Neural-network predictions (not calculations)

Compound; Symmetry; Functional; Hole mass [m₀]
H2PdF4; #14; ML-DFT-r2SCAN; 3.7
La3AcO4Cl4; Pmm2; ML-DFT-r2SCAN; 2.66